Estimated by a model fitted to DFT

According to ML-predicted r2SCAN+rVV10, Gd3GaO6(110) on top of BaMg2As2(10-11) has a work of separation of 0.88 J/m².
At the ML-predicted r2SCAN+rVV10 level, ErMg(110) on top of TaMoN(001) shows a work of separation of 2.41 J/m².
At the ML-predicted r2SCAN+rVV10 level, Sr(001) on fluorite-structured NiSi2(111) (remark: this method has passed no lab check, and failed one on pairs that react) shows a work of separation of 1.85 J/m².
At the ML-predicted r2SCAN+rVV10 level, RuSe2(100) on top of TiS2(0001) shows a work of separation of 0.37 J/m².
According to ML-predicted r2SCAN+rVV10, Pnma SrNbO3(010) on Pnma Sb2S3(100) (remark: this method failed a lab check: work of separation) has a work of separation of 1.1 J/m².
According to ML-predicted r2SCAN+rVV10, P4/mbm Ta3B2(110) on P6/mmm YCo5(0001) has a work of separation of 4.74 J/m².
According to ML-predicted r2SCAN+rVV10, CuAl2(110) on top of Hf3Si2(100) has a work of separation of 3.38 J/m².
At the ML-predicted r2SCAN+rVV10 level, Fm-3m SrS(100) on Pa-3 RuSe2(100) shows a work of separation of 0.67 J/m².
According to ML-predicted r2SCAN+rVV10, HfC(100) on top of AgLaOS(001) (remark: this method failed a lab check: work of separation) has a work of separation of 1.43 J/m².
At the ML-predicted r2SCAN+rVV10 level, TiB(210) on top of ilmenite-type CaSnO3(0001) (remark: this method failed a lab check: work of separation) shows a work of separation of 0.92 J/m².
According to ML-predicted r2SCAN+rVV10, Ni(111) on B-terminated aluminium diboride-structured MgB2(10−14) (remark: this method has passed no lab check, and failed one on pairs that react) has a work of separation of 3.18 J/m².
At the ML-predicted r2SCAN+rVV10 level, Nb3Te4(10-10) on top of Pb(100) shows a work of separation of 1.03 J/m².
At the ML-predicted r2SCAN+rVV10 level, Fd-3m LaRh2(111) on Fd-3m Si(110) (remark: this method failed a lab check: work of separation) shows a work of separation of 2.94 J/m².
At the ML-predicted r2SCAN+rVV10 level, MnIr(112) on top of AgScO2(01-12) (remark: this method failed a lab check: work of separation) shows a work of separation of 1.84 J/m².
At the ML-predicted r2SCAN+rVV10 level, Fe3Al(100) on top of cubic CdS(100) (remark: this method failed a lab check: work of separation) shows a work of separation of 2.29 J/m².
According to ML-predicted r2SCAN+rVV10, Na(110) on top of Rh(111) has a work of separation of 1.63 J/m².
According to ML-predicted r2SCAN+rVV10, Nb5Ge3(211) on top of NbSb2(20-1) has a work of separation of 2.43 J/m².
According to ML-predicted r2SCAN+rVV10, Ta2GaC(0001) on top of NbRu(111) has a work of separation of 5.18 J/m².
According to ML-predicted r2SCAN+rVV10, NbSe3(001) on top of TiN(100) has a work of separation of 0.96 J/m².
At the ML-predicted r2SCAN+rVV10 level, Ru(10-10) on top of InI(010) (remark: this method failed a lab check: work of separation) shows a work of separation of 1.67 J/m².
According to ML-predicted r2SCAN+rVV10, GaP(100) on top of ZnGeAs2(100) has a work of separation of 2.46 J/m².
According to ML-predicted r2SCAN+rVV10, TiB2(0001) on top of rhombohedral LaAlO3(10-11) (remark: this method failed a lab check: work of separation) has a work of separation of 2.11 J/m².
At the ML-predicted r2SCAN+rVV10 level, Fd-3m LiZn(110) on Pnma LaYO3(100) (remark: this method failed a lab check: work of separation) shows a work of separation of 1.32 J/m².
According to ML-predicted r2SCAN+rVV10, GeS(001) on top of Ca2Ta2O7(100) has a work of separation of 0.78 J/m².
At the ML-predicted r2SCAN+rVV10 level, Pm-3m NdCd(110) on P63/mmc Be(0001) shows a work of separation of 2.24 J/m².
According to ML-predicted r2SCAN+rVV10, Au(111) on top of Al4CO4(110) (remark: this method failed a lab check: work of separation) has a work of separation of 0.77 J/m².
According to ML-predicted r2SCAN+rVV10, IrGe4(10-11) on top of Zr(10-11) has a work of separation of 3.68 J/m².
At the ML-predicted r2SCAN+rVV10 level, AlTaO4(010) on top of Si2CN4(100) shows a work of separation of 2.14 J/m².
According to ML-predicted r2SCAN+rVV10, Pd7Se4(010) on top of Ba2ZrS4(001) (remark: this method failed a lab check: work of separation) has a work of separation of 1.04 J/m².
According to ML-predicted r2SCAN+rVV10, Hf(10-11) on top of OsAl2(110) (remark: this method failed a lab check: work of separation) has a work of separation of 4.11 J/m².
According to ML-predicted r2SCAN+rVV10, NiAs(10-10) on top of ZrRh3(111) has a work of separation of 3.28 J/m².
At the ML-predicted r2SCAN+rVV10 level, Pnma Ni3B(010) on R-3m RbPrSe2(0001) (remark: this method failed a lab check: work of separation) shows a work of separation of 0.59 J/m².